Estimates for ideal, clean interfaces

Calculations on I4/mmm NbPd3(112) on a P-31m Ta2N(10-10) substrate with ML-estimated r²SCAN+rVV10 yield a work of separation of 4.43 J/m^2. With ML-estimated r²SCAN+rVV10, we obtain for Fd-3m MgCu2(100) on a Pca21 HfO2(100) substrate (remark: this method failed a lab check: work of separation) a work of separation of 1.56 J/m^2.